A fitted model's guesses for real and hypothetical materials (not calculations)

amorphous indium gallium hafnium oxide (Ga/(In+Ga+Hf) = 0.11, Hf/(In+Ga+Hf) = 0.1) | ML-r²SCAN+rVV10 (remark: a learned potential made the glass) | Young's modulus: 113 GPa
amorphous Ti59Si41 oxynitride with 19% N | ML-r²SCAN+rVV10 (remark: a learned potential made the glass) | Young's modulus: 114 GPa